# A fitted model's guesses for real and hypothetical materials (not first-principles results)

We ran ML-r2SCAN+D4 on Bi$_{2}$TeF$_{4}$ [Cm] and found that its predicted energy gap is 1.69 eV.
We ran ML-r2SCAN+rVV10 on (C4H10O2N)Br·H2O [P1] and found that its predicted energy gap is 5.31 eV.
When AsBr₃F₂Tl₂ [P-1, #2] is calculated with ML-r2SCAN+rVV10, the predicted energy gap is 2.76 eV.
We ran ML-r2SCAN on intermetallic MoCo$_{2}$Rh [Amm2] and found that its predicted energy gap is 0.00 eV.